Estimated by a model fitted to DFT

A nickel–copper defect pair (Ni_i–Cu_Zr) in monoclinic zirconium dioxide was studied in ML-DFT-HSE06, where its binding energy (positive if they attract) (Fermi level at the host's own trapped hole's level) equals 0.8 eV.

Within ML-predicted DFT-HSE06, a rhenium–potassium defect pair (Re_Si–K_Si) in zircon-type hafnium silicate is found to have a binding energy (positive if they attract) (K_Si(+1) + Re_Si(+3) → K_Si–Re_Si(+4)) of -0.62 eV.

Within ML-DFT-HSE06, a fluorine–zirconium defect pair (F_i–Zr_Ga) in alpha-gallium nitride is found to have a binding energy (positive if they attract) (between neutral defects) of 3.56 eV.

Within ML-estimated DFT-HSE06, a silicon–arsenic defect pair (Si_In–As_In) in zinc-blende indium phosphide is found to have a binding energy (positive if they attract) (Fermi level at the conduction band's bottom) of 0.19 eV.

Within ML-estimated DFT-HSE06, interstitial Cu next to interstitial H in 2H-WS2 [P63/mmc] is found to have a binding energy (positive if they attract) (Cu_i(+1) + H_i(-1) → Cu_i–H_i(0)) of 1.41 eV.

Within estimated DFT-HSE06, a zinc–lanthanum defect pair (Zn_Ga–La_Ga) in CuAu-I ordered InGaAs2 [P-4m2] (chemically ordered alloy) is found to have a binding energy (positive if they attract) (Fermi level at mid-gap) of 0.03 eV.

A lithium–indium defect pair (Li_Hf–In_Hf) in baddeleyite-type hafnia was studied in ML-estimated DFT-HSE06, where its binding energy (positive if they attract) (between neutral defects) equals 1.01 eV.

Ge on C's site next to interstitial vanadium (V, which isn't a vacancy) in C [Fd-3m] was studied in ML-estimated DFT-HSE06, where its binding energy (positive if they attract) (Fermi level at the conduction band's bottom) equals 1.24 eV.

Within ML-predicted DFT-HSE06, Co on Ge's site next to Sb on Ge's site in diamond-cubic Ge [Fd-3m] is found to have a binding energy (positive if they attract) (between neutral defects) of 0.85 eV.

Within ML-predicted DFT-HSE06, a hydrogen–iron defect pair (H_i–Fe_i) in zinc-blende boron nitride is found to have a binding energy (positive if they attract) (between neutral defects) of 2.6 eV.

Within ML-DFT-HSE06, a phosphorus–beryllium defect pair (P_Si–Be_Si) in β-silicon nitride [P6_3/m] is found to have a binding energy (positive if they attract) (Be_Si(0) + P_Si(+1) → Be_Si–P_Si(+1)) of 0.4 eV.

A vacancy–tin defect pair (V_Si–Sn_Si) in low quartz (silica) was studied in surrogate DFT-HSE06, where its binding energy (positive if they attract) (Fermi level at the valence band's top) equals 2.55 eV.

A phosphorus–carbon defect pair (P_Ce–C_Ce) in fluorite cerium dioxide was studied in ML-DFT-HSE06, where its binding energy (positive if they attract) (C_Ce(+3) + P_Ce(+2) → C_Ce–P_Ce(+5)) equals 0.73 eV.

Within ML-estimated DFT-HSE06, a zirconium–titanium defect pair (Zr_Ga–Ti_Ga) in zinc-blende gallium phosphide [F-43m] is found to have a binding energy (positive if they attract) (Fermi level at mid-gap) of 0.17 eV.

Ag on Zn's site next to Zr on Zn's site in wurtzite ZnO [P63mc] was studied in estimated DFT-HSE06, where its binding energy (positive if they attract) (Ag_Zn(0) + Zr_Zn(+2) → Ag_Zn–Zr_Zn(+2)) equals 0.25 eV.

A hydrogen–beryllium defect pair (H_i–Be_Al) in α-aluminum oxide [R-3c] was studied in ML-estimated DFT-HSE06, where its binding energy (positive if they attract) (between neutral defects) equals 6.12 eV.